Estimates for ideal, clean interfaces

Q: What does ML-predicted r²SCAN+rVV10 give for Pb (111) on top of C40-type VSi2 (0001) (remark: this method has passed no lab check, and failed one on pairs that react)?
A: The interfacial cleavage energy is 1.42 J/m^2.

Q: What does ML-predicted r²SCAN+rVV10 give for tetragonal Ta2B (001) on top of monoclinic Sr2Ru3O10 (10-1)?
A: The work of separation (WoS) is 5.97 J/m^2.

Q: What does ML-predicted r²SCAN+rVV10 give for orthorhombic Ru5Si3 (110) on top of monoclinic ZrTe3 (10-1)?
A: The work of separation (WoS) is 2.39 J/m^2.

Q: What does ML-predicted r²SCAN+rVV10 give for orthorhombic V2C (110) on top of orthorhombic OsP2 (010) (remark: this method failed a lab check: work of separation)?
A: The work of separation (WoS) is 4.45 J/m^2.

Q: What does ML-predicted r²SCAN+rVV10 give for cubic InTe (100) on top of hexagonal Ti3AlC2 (0001)?
A: The work of separation (WoS) is 2.91 J/m^2.

Q: What does ML-predicted r²SCAN+rVV10 give for rhombohedral BiAlO3 (11-20) on top of cubic MgSc2S4 (110)?
A: The work of separation (WoS) is 1.46 J/m^2.

Q: What does ML-predicted r²SCAN+rVV10 give for tetragonal Zr3Si (110) on top of cubic ZrB12 (100)?
A: The work of separation (WoS) is 5.05 J/m^2.

Task: estimate the ML-predicted r²SCAN+rVV10 result for cubic LiGa (110) on top of orthorhombic CaAg (111).
Answer: work of separation (WoS) 1.36 J/m^2